At the ML-DFT (r2SCAN) level, the amorphous HfSiO4/Ir3Pb interface (remark: a learned potential made the glass; this method failed a lab check) shows an effective work function of the metal on the dielectric of 4.6 eV.
According to ML-DFT (r2SCAN), ScTa on amorphous Al2O3 (remark: a learned potential made the glass; this method failed a lab check) has an effective work function of the metal on the dielectric of 3.5 eV.